Estimated by a model fitted to DFT

cubic Cu3Au(111) deposited on trigonal MgBe2N2(0001) was studied in ML-predicted r²SCAN+rVV10 (remark: this method failed a lab check: work of separation), where its work of separation W_sep equals 0.98 J m⁻². Pm-3m Ca3PN(100) on Fm-3m RbH(100) was studied in ML-predicted r²SCAN+rVV10, where its work of separation W_sep equals 0.51 J m⁻². Within ML-predicted r²SCAN+rVV10, niobium(110) bonded to zirconium nitride (110) (remark: this method has passed no lab check, and failed one on pairs that react) is found to have a work of separation W_sep of 3.83 J m⁻². Within ML-predicted r²SCAN+rVV10, cubic MgPd(100) deposited on B2 VTc(111) is found to have a work of separation W_sep of 3.83 J m⁻². P6/mmm TaB2(0001) on Fm-3m Ir(100) was studied in ML-predicted r²SCAN+rVV10, where its work of separation W_sep equals 7.28 J m⁻². Within ML-predicted r²SCAN+rVV10, δ-Ni2Si(001) deposited on cubic rubidium bromide (100) (remark: this method failed a lab check: work of separation) is found to have a work of separation W_sep of 0.63 J m⁻². tetragonal Mn2Au(001) deposited on ε-Cu15Si4(110) was studied in ML-predicted r²SCAN+rVV10, where its work of separation W_sep equals 2.98 J m⁻². trigonal tantalum hemicarbide (10-10) deposited on trigonal discandium carbide (0001) was studied in ML-predicted r²SCAN+rVV10, where its work of separation W_sep equals 4.38 J m⁻². antiperovskite Na3OCl(100) deposited on cubic lead telluride (100) was studied in ML-predicted r²SCAN+rVV10, where its work of separation W_sep equals 1.26 J m⁻². Within ML-predicted r²SCAN+rVV10, Pnma ZrPtGe(100) on Pbcn W2C(010) is found to have a work of separation W_sep of 4.96 J m⁻². Within ML-predicted r²SCAN+rVV10, P-31c Ti6O(0001) on Pnnm CuSe2(101) is found to have a work of separation W_sep of 4.36 J m⁻². Within ML-predicted r²SCAN+rVV10, PuBr3-type dysprosium chloride (001) deposited on orthorhombic barium metaniobate (001) is found to have a work of separation W_sep of 0.44 J m⁻². tetragonal zirconium silicon sulfide (001) deposited on orthorhombic hafnium monosilicide (210) was studied in ML-predicted r²SCAN+rVV10, where its work of separation W_sep equals 1.44 J m⁻². Within ML-predicted r²SCAN+rVV10, rock-salt erbium arsenide (100) deposited on cubic barium magnesium tungstate (100) (remark: this method failed a lab check: work of separation) is found to have a work of separation W_sep of 1.81 J m⁻². tetragonal Hf3Si2(110) deposited on orthorhombic strontium pyroniobate (010) was studied in ML-predicted r²SCAN+rVV10 (remark: this method failed a lab check: work of separation), where its work of separation W_sep equals 2.17 J m⁻². tetragonal bismuth oxyselenide (101) deposited on rhombohedral antimony triiodide (0001) was studied in ML-predicted r²SCAN+rVV10, where its work of separation W_sep equals 0.31 J m⁻². Within ML-predicted r²SCAN+rVV10, zirconium(0001) bonded to yttrium phosphate (100) (remark: this method failed a lab check: a work of adhesion's change between two substrates) is found to have a work of separation W_sep of 1.46 J m⁻². cubic tetrairon nitride (100) deposited on cubic gallium antimonide (100) was studied in ML-predicted r²SCAN+rVV10 (remark: this method failed a lab check: work of separation), where its work of separation W_sep equals 2.71 J m⁻². Fd-3m TiW(110) [bcc (110)] on P212121 Ag2GeO3(011) was studied in ML-predicted r²SCAN+rVV10 (remark: this method failed a lab check: work of separation), where its work of separation W_sep equals 4.36 J m⁻². bcc sodium(110) deposited on rock-salt potassium fluoride (100) was studied in ML-predicted r²SCAN+rVV10 (remark: this method failed a lab check: work of separation), where its work of separation W_sep equals 0.17 J m⁻². P6/mmm TiB2(10-12) on Pnma YF3(010) was studied in ML-predicted r²SCAN+rVV10 (remark: this method failed a lab check: work of separation), where its work of separation W_sep equals 0.85 J m⁻². Within ML-predicted r²SCAN+rVV10, fcc platinum(100) deposited on tetragonal titanium trialuminide (112) is found to have a work of separation W_sep of 5.33 J m⁻². R-3m PtTe(0001) on P42/mnm MnF2(110) was studied in ML-predicted r²SCAN+rVV10 (remark: this method failed a lab check: work of separation), where its work of separation W_sep equals 0.31 J m⁻². Within ML-predicted r²SCAN+rVV10, bcc niobium(110) deposited on β′-NbRu(111) is found to have a work of separation W_sep of 4.68 J m⁻².